Surrogate-model predictions

Q: What does estimated r²SCAN+rVV10 give for hexagonal YCu₅ (10-10) on a TaN (10-10) (P-6m2) substrate?
A: The ideal work of separation is 2.54 J/m².